maricite-type AgMgVO4, titanium incorporated on the vanadium sublattice (Ti_V) by ML-r2SCAN with HSE06 band edges (remark: further charges may be stable) -> (+1/0) level relative to the valence band maximum 0.58 eV
SrGa4Al2 in Immm by ML-r2SCAN meta-GGA -> estimated Eg 0.00 eV
P21/c As2Se3(010) on Fm-3m CaTe(100) by ML-r2SCAN+rVV10 (remark: this method failed a lab check) -> work of separation W_sep 0.31 J/m2
Ra3Co3Si3N2O12 in P-1 by ML-r2SCAN, quasi-harmonic to first order -> αV/3 at 300 K (r2SCAN) 8.5 10⁻⁶/K
Tl(0001)/paratellurite-structured TeO2(101) by ML-r2SCAN+rVV10 (remark: this method failed a lab check) -> work of separation W_sep 0.44 J/m2
Ge5Se91Te4 glass by ML-r2SCAN with HSE06's shift (remark: a learned potential made the glass; this method failed a lab check) -> estimated Tauc gap 1.40 eV
Ag2PbTe2S in Cmc2_1 by ML-r2SCAN meta-GGA -> bulk resistivity at room temperature 125 uOhm cm
Ni4ZnGa (20-1) surface in C2/m by an ML model of the study of adsorption in HSE06+D4 (starting from r2SCAN's structures) -> CH3 adsorption energy (HSE06+D4) 0.39 eV
Sc6Ti3NbVNi3O22 in P-1 by ML-PBEsol+U -> high-frequency dielectric constant 5.83
2L-CuI by ML-r2SCAN+rVV10 (remark: this method failed a lab check) -> ideal work of separation 0.255 J/m2
β-Al0.5In0.25Ga1.25O3/β-Al1.5In0.25Ga0.25O3 on β-Al1.25Ga0.75O3(010) by an ML model of a dielectric-dependent hybrid + spin-orbit coupling (remark: this method failed a lab check) -> valence band offset of β-Al0.5In0.25Ga1.25O3 with respect to β-Al1.5In0.25Ga0.25O3 0.35 eV
LaIr2GeO in Cmcm by ML-r2SCAN meta-GGA -> modulus of rigidity 66 GPa
a-Sc2Zn2O5/Si interface by ML-r2SCAN with hybrid band edges (remark: a learned potential made the glass; this method failed a lab check) -> CBO (barrier for electrons) 0.64 eV
Ge18Ag10S72 glass by ML-r2SCAN with HSE06's shift (remark: a learned potential made the glass; this method failed a lab check) -> estimated Tauc gap 1.81 eV
Mg3Pd5B in P-62m, (11-21) surface by ML-r2SCAN meta-GGA -> specific surface energy 1.38 J/m2
Pd2HfSi in Fm-3m, neutral Si vacancy, Si-rich by ML-r2SCAN meta-GGA -> formation energy 1.16 eV
Rh(111) on YAlO3(010) (orthorhombic perovskite structure) by ML-r2SCAN+rVV10 (remark: this method failed a lab check) -> work of separation W_sep 2.09 J/m2
Cs3Li3NbAl5O12 in P-1 by ML-HSE06 hybrid DFT -> estimated Eg 2.06 eV
Ir(110)–single-layer ZrSe2 interface by ML-r2SCAN+rVV10 with HSE06 band edges (remark: this method failed a lab check) -> electron injection barrier 0.48 eV
amorphous Ge28Ga14Sb6S52 by ML-r2SCAN+D3 (remark: a learned potential made the glass) -> formation energy per atom -0.32 eV/atom
Bi2TeO6 (10-1) surface in P2_1/c by ML-r2SCAN meta-GGA -> ionization energy 6.56 eV
68.1P2O5-13.4ZrO2-13.4BaO-5SiO2 glass (mol%) by ML-r2SCAN with HSE06's shift (remark: a learned potential made the glass; this method failed a lab check) -> estimated Tauc gap 6.23 eV
amorphous Mg67Ti33 oxynitride with 17% N by ML-r2SCAN meta-GGA (remark: a learned potential made the glass) -> estimated Eg including tail states 2.70 eV
AgInGeTe4 in I-4 by ML-r2SCAN+rVV10 -> mh* 0.49 m0
Rb3As2PRh6O18 in P1 by ML-r2SCAN+U -> estimated Eg 1.26 eV
MgSnOS in P21/c, (010) surface by ML-r2SCAN+rVV10 -> ionization energy 5.01 eV
Bi(0001)–single-layer Bi2Se3 interface by ML-r2SCAN+rVV10 with HSE06 band edges (remark: this method failed a lab check) -> electron injection barrier -0.77 eV
crystalline Hf3Nb on an a-HfSiO4 substrate by ML-r2SCAN meta-GGA (remark: a learned potential made the glass) -> rigid work of separation 3.16 J/m2
SrSm2PtO5 in P4/mbm by ML-r2SCAN meta-GGA (remark: without LO-TO splitting) -> top zone-centre optical mode 737 cm^-1
Y3Bi5O8I4Br4 in Cmm2 by ML-r2SCAN meta-GGA -> average linear thermal expansion coefficient at 300 K 14.7 10⁻⁶/K
AsSSe in C2/m by ML-r2SCAN+rVV10 -> estimated Eg 0.45 eV
IrO2(110)–single-layer PtTe2 interface by ML-r2SCAN+rVV10 with HSE06 band edges (remark: this method failed a lab check) -> electron injection barrier 0.81 eV